Formula; Space group; Method; Vibrational free energy at 298 K [meV per atom]
Sr5Sc4Zn3Ge6O26; C2/c; ML-r²SCAN; 36
strontium iron chromium oxide (Sr2FeCrO8); P-1; ML-r²SCAN; 35